Properties predicted by machine learning for real and hypothetical materials.

ML-DFT (r2SCAN) predicts that CaAgZnAl (P3m1) has an αs (opaque sample) of 34.0 %.

ML-DFT (r2SCAN) gives SrCuIn (P-6m2, hexagonal) a L* value of 84.8.